These calculated values have been blurred a little, so none is exact

Q: What does approximate HSE06 give for the (Li_i + V_Hf) complex in monoclinic HfO2 (remark: the host may rearrange around v_Hf–Li_i(0); the host may rearrange around v_Hf(0))?
A: The Eb for neutral defects (positive if bound) is 5.9 eV.